Machine-learning estimates, not calculations

SiO2 (silicon(IV) oxide) (space group P3221, trigonal), V_O-mediated Br_O diffusion, α-quartz, charge state +3
functional: surrogate HSE06
migration barrier: 3.75 eV